Sr0.5Ca0.5SnO3/KTa0.75Nb0.25O3 on Ba0.5Pb0.5ZrO3(001) by an ML model of a dielectric-dependent hybrid + SOC (remark: this method failed a lab check) → electron barrier from the first layer into the second -0.23 eV
β-Ga$_{0.5}$Al$_{1.5}$O$_{3}$/β-Ga$_{2}$O$_{3}$ heterojunction on β-Ga$_{2}$O$_{3}$(001) by an ML model of a dielectric-dependent hybrid + SOC (remark: this method failed a lab check) → electron barrier from the first layer into the second -1.27 eV
Ag$_{0.5}$Na$_{0.5}$NbO$_{3}$/NaSbO$_{3}$ heterojunction on KTa$_{0.75}$Nb$_{0.25}$O$_{3}$(001) by an ML model of a dielectric-dependent hybrid + SOC (remark: this method failed a lab check) → electron barrier from the first layer into the second -0.91 eV
LaGaO$_{3}$/K$_{0.5}$Ag$_{0.5}$Ta$_{0.25}$Nb$_{0.75}$O$_{3}$ heterojunction on SrTiO$_{3}$(001) by an ML model of a dielectric-dependent hybrid + SOC (remark: this method failed a lab check) → electron barrier from the first layer into the second -2.60 eV